Sr2PbSe4 in P21 by ML-r²SCAN+rVV10 → hole mass 1.1 m_e
monoclinic RhTaO$_4$ in P2 by ML-r2SCAN → hole mass 2.9 m_e
RbCaIrH6 in F-43m, carriers: holes by ML-HSE06 with spin-orbit coupling where it matters, averaged at 300 K, over all directions → mean hole mass in HSE06 27 mₑ
tetragonal NiGa$_2$S$_4$ in P4$_1$22 by ML-r2SCAN → hole mass 1.6 m_e
tetragonal CsLiCdTe$_2$ in I$\bar{4}$m2 by ML-r²SCAN+rVV10 → hole mass 0.8 m_e
orthorhombic CsGdZnS$_3$ in Cmcm by ML-r²SCAN+rVV10 → hole mass 1.2 m_e
orthorhombic Sr$_4$MnTaO$_8$ in Cmmm by ML-r²SCAN+U → hole mass 1.2 m_e
tetragonal AgAu$_2$TaSe$_4$ in P$\bar{4}$2m by ML-r²SCAN+rVV10 → hole mass 0.5 m_e
orthorhombic Li$_4$Ca$_2$SrP$_4$ in Immm by ML-r2SCAN → hole mass 0.5 m_e
triclinic Si$_{16}$B$_{14}$S$_{10}$ in P$\bar{1}$ by ML-r²SCAN+rVV10 → hole mass 0.7 m_e
rhombohedral HgSb$_5$F$_{21}$ in R$\bar{3}$m by ML-r²SCAN+rVV10 → hole mass 6 m_e
orthorhombic Cs$_2$ZrTe$_3$ in Cmcm, carriers: holes by ML-HSE06 with spin-orbit coupling where it matters, averaged at 300 K, over all directions → mean hole mass in HSE06 0.4 mₑ